These calculated values have been blurred a little, so none is exact.

Our approximate HSE estimate of the metastable charge-state transition level (-/2-) under the CBM for the Hf–vacancy complex (Hf_{Y}–Va_{Y}) in cubic yttrium sesquioxide (Ia-3) is 3.94 eV.
For the Mg–vacancy complex (Mg_{Ga}–Va_{N}) in gallium mononitride, approximate HSE gives the metastable charge-state transition level (2+/+) under the CBM as about 2.28 eV.
Density functional theory with approximate HSE puts the metastable charge-state transition level (2-/3-) under the CBM for the Nb–vacancy complex (Nb_{Ti}–Va_{Ti}) in anatase (titanium(IV) oxide) at 2.1 eV.
As for the S–Sn complex (S_{O}–Sn_{Hf}) in baddeleyite-type hafnium(IV) oxide (remark: a level of S_O–Sn_Hf may be missing), the metastable charge-state transition level (+/0) under the CBM with approximate HSE comes out at about 4.32 eV.
For the metastable charge-state transition level (+/0) under the CBM of the N–H complex (N_{C}–H_{i}) in 4H-carborundum (P63mc), approximate HSE yields 2.84 eV.
Applied to the C–Ga complex (C_{O}–Ga_{Hf}) in hafnium zirconate (Pc, modeled as an ordered alloy) (remark: the host may rearrange around C_O–Ga_Hf(+5); C_O–Ga_Hf(+5) may not be converged), approximate HSE gives the metastable charge-state transition level (5+/4+) under the CBM as 2.8 eV.
Modelling the N–H complex (N_{O}–H_{i}) in zircon-type hafnium(IV) silicate with approximate HSE, one finds that the metastable charge-state transition level (0/-) under the CBM is about 0.21 eV.
